Values estimated by a neural network for materials that may not exist (not simulated directly):

We ran ML-HSE06, on the structure from r2SCAN+U on Gd2BaO4 (space group C2/m) and found that its high-frequency dielectric constant ε_∞ is 3.78.